Crystal, Space group, Case, Functional, Result
La4O4S3, Amm2, at 300 K, ML-r2SCAN, isochoric heat capacity per unit volume 1.8 MJ/(m³ K)
Ba₁₇Cr₃GaPd₂N₁₀, #65, -, ML-r2SCAN, absorptive part of the interband relative permittivity at 0.5 eV 11
BeSc2SiO6, P21/c, -, ML-r2SCAN, ρ_calc 4.0 g/cm³
PbMgBr₄, #12, -, ML-r2SCAN+rVV10 shifted to the HSE06 gap, energy at which direct absorption first reaches 10 per micrometre 4.6 eV